compound & space group & case & method & remark & result \\
\hline
CuCr2O4 & Fd-3m & (100) surface & an ML model of the study of adsorption in HSE06 (starting from r2SCAN's structures) & - & E$_{ad}$ of H using HSE06 -1.13 eV \\
hexagonal NaLi$_2$I$_3$ & P6$_3$mc, No. 186 & (10-10) slab & ML-r²SCAN & - & E$_{vac}$ − E$_{VBM}$ 6.58 eV \\
Gd2Ni7 & R-3m & - & ML-r²SCAN & - & bulk modulus B 147 GPa \\
rhombohedral Th$_2$HfTe$_6$ & R-3, No. 148 & Th on the Hf site & ML-HSE06 & further charges may be stable & (+/0) donor level above the valence band 0.01 eV \\
CsLa3CBr6 & C2/m & - & ML-HSE06 with spin-orbit coupling where it matters, averaged at 300 K, over all directions & - & ⟨m$_h$*⟩ (HSE06) 2.06 m0 \\
triclinic Li$_4$InF$_7$ & P-1, No. 2 & - & ML-r²SCAN & - & ε$_∞$ 1.99 \\
orthorhombic ordered Sr$_2$Hf$_{0.5}$Zr$_{0.5}$O$_4$ & Cmmm, No. 65 & - & ML-r²SCAN & - & electron effective mass 0.63 m0 \\
hexagonal YMgPd$_4$Al$_2$ & P-6m2, No. 187 & - & ML-r²SCAN & - & plasma frequency 5.56 eV \\
amorphous Ge$_{17}$Te$_{43}$Se$_{40}$ & - & - & ML-r2SCAN+rVV10 & a learned potential made the glass & mass density 4.91 g/cm^3 \\
tetragonal NaMg$_4$As$_3$ & P4/mmm, No. 123 & Zn incorporated on the Mg sublattice & ML-HSE06 & further charges may be stable & (+/0) donor level above the valence band 0.01 eV \\
orthorhombic GeS & Pnma, No. 62 & Li incorporated on the Ge sublattice & ML-r2SCAN+rVV10 with HSE06 band edges & further charges may be stable & (0/-) acceptor level above the valence band 0.06 eV \\
orthorhombic Pb$_2$OF$_3$ & Imma, No. 74 & - & ML-r2SCAN+U & - & electron effective mass 1.59 m0 \\